Learned estimates of DFT results for real and hypothetical materials:

When the junction between In0.1875Al0.8125As0.375Sb0.625 and InAs on AlAs(001) is calculated with ML-HSE06 with spin–orbit coupling (remark: this method failed a lab check), the valence band offset of the first layer with respect to the second layer is 0.20 eV.